Estimates for ideal, clean interfaces

With estimated r2SCAN+rVV10, we obtain for R-3m PtTe(0001) on P63/mmc Be(0001) a work of separation of 0.7 J/m².

Calculations on Pm-3n Cr3Si(110) on P42/nmc HfO2(100) with estimated r2SCAN+rVV10 (remark: this method failed a lab check: work of separation) yield a work of separation of 3 J/m².

With estimated r2SCAN+rVV10, we obtain for Pm-3n Mo3Si(110) on Fm-3m SrF2(110) (remark: this method failed a lab check: work of separation) a work of separation of 1.4 J/m².

Calculations on P63/m Nb3Te4(10-10) on Fm-3m KCl(110) with estimated r2SCAN+rVV10 (remark: this method failed a lab check: work of separation) yield a work of separation of 0.5 J/m².